Estimates for ideal, clean interfaces

R-3m Sb2Te2Se(0001) on R-3 YI3(0001) by ML-r2SCAN+rVV10 → ideal work of separation (W_sep) 0.22 J m-2
Pt₂Si(100)/Ni₃N(0001) stack by ML-r2SCAN+rVV10 → ideal work of separation (W_sep) 3.85 J m-2
Ag₃Sn(100)/KBr(110) stack by ML-r2SCAN+rVV10 (remark: this method failed a lab check: work of separation) → ideal work of separation (W_sep) 0.34 J m-2
Ce(001)/OsB₂(210) by ML-r2SCAN+rVV10 (remark: this method has passed no lab check, and failed one on pairs that react) → separation work 3.8 J m-2
Pm-3m NdZn(100) on Immm CsS(010) by ML-r2SCAN+rVV10 (remark: this method failed a lab check: work of separation) → ideal work of separation (W_sep) 1.31 J m-2
LiH(100)/SrTiO₃(100) stack by ML-r2SCAN+rVV10 → ideal work of separation (W_sep) 1.55 J m-2
HfIr₃(100)/Pd₁₃Te₃(100) stack by ML-r2SCAN+rVV10 → ideal work of separation (W_sep) 4.41 J m-2
BaCl₂(100)/CsPbF₃(100) stack by ML-r2SCAN+rVV10 → ideal work of separation (W_sep) 0.42 J m-2
Fm-3m TbAs(100) on Fm-3m Pb(111) by ML-r2SCAN+rVV10 → ideal work of separation (W_sep) 0.74 J m-2
TbAs(100)/Rh(100) stack by ML-r2SCAN+rVV10 → ideal work of separation (W_sep) 3.16 J m-2
Re(101̄0)/body-centered cubic W(110) stack by ML-r2SCAN+rVV10 → ideal work of separation (W_sep) 5.98 J m-2
Fm-3m VH2(111) on Pm-3m TbHg(100) by ML-r2SCAN+rVV10 → ideal work of separation (W_sep) 2.5 J m-2
Nb₂C(011)/CaNb₂O₆(100) stack by ML-r2SCAN+rVV10 (remark: this method failed a lab check: work of separation) → ideal work of separation (W_sep) 1.37 J m-2
VRh₃(110)/cubic La(110) stack by ML-r2SCAN+rVV10 → ideal work of separation (W_sep) 4.44 J m-2
Y₂C₃(100)/ErAs(100) stack by ML-r2SCAN+rVV10 → ideal work of separation (W_sep) 1.52 J m-2
SrGa₄(112)/Ti₂C(100) stack by ML-r2SCAN+rVV10 → ideal work of separation (W_sep) 2.37 J m-2
Sc₅Si₃(101̄0)/InGaAs₂(100) [zincblende (110)] stack by ML-r2SCAN+rVV10 (remark: this method failed a lab check: work of separation) → ideal work of separation (W_sep) 2.17 J m-2
LaOS(110)/Ge(111) stack by ML-r2SCAN+rVV10 → ideal work of separation (W_sep) 0.96 J m-2
GeSb₂Te₄(0001)/Er₂O₂Se(0001) stack by ML-r2SCAN+rVV10 → ideal work of separation (W_sep) 0.31 J m-2
YVO₄(100)/TbAsO₄(100) stack by ML-r2SCAN+rVV10 → ideal work of separation (W_sep) 1.65 J m-2
TaB(010)/ThN(111) stack by ML-r2SCAN+rVV10 → ideal work of separation (W_sep) 3.98 J m-2
tetragonal MoO₂(001)/NiSi(001) stack by ML-r2SCAN+rVV10 → ideal work of separation (W_sep) 2.46 J m-2
CuPd(110)/TiO2-terminated SrTiO₃(001) by ML-r2SCAN+rVV10 (remark: this method failed a lab check: a work of adhesion's change between two substrates) → separation work 1.33 J m-2
Sr₃P₂O₈(0001)/Na₂Te(111) stack by ML-r2SCAN+rVV10 → ideal work of separation (W_sep) 0.88 J m-2